Calculated results with some random noise added

formula, space group, case, theory, remark, result
diamond (C), -, P at a site normally held by C immediately neighbouring Si at a site normally held by C, approximate HSE06, -, E_B (neutral) -1.53 eV
molybdenite (MoS2), P63/mmc, F at a S site paired with interstitial H, approximate HSE06, -, binding energy associated with F_S(0) + H_i(0) → F_S–H_i(0) 1.33 eV
α-Al2O3, R-3c, F on O's site next to a vacancy of O, approximate HSE06, F_O–v_O(-2) has rearranged away from the named sites, binding energy of the complex formed via F_O(-1) + v_O(-1) → F_O–v_O(-2) 1.42 eV
wurtzite GaN, -, beryllium atom occupying a gallium site paired with scandium replacing a gallium atom, approximate HSE06, -, Fermi-level-dependent binding energy at the conduction band's bottom 0.15 eV
"crystalline InGaZnO4, with Ga and Zn ordered in rows", -, O_i-O_i complex, approximate HSE06, -, complex binding energy for total charge 0 -0.09 eV
beta-Ga2O3, C2/m, complex of substitutional In on the Ga sublattice and In substituting for Ga, approximate HSE06, -, binding energy (positive if they attract) (Fermi level at mid-gap) -0.32 eV
monoclinic HfO2, -, substitutional Al on the Hf sublattice paired with a N_O substitution, approximate HSE06, -, neutral-state association energy 2.54 eV
baddeleyite (ZrO2), -, N on O's site next to Y on Zr's site, approximate HSE06, -, binding energy (positive if they attract) (N_O(-1) + Y_Zr(-1) → N_O–Y_Zr(-2)) -0.2 eV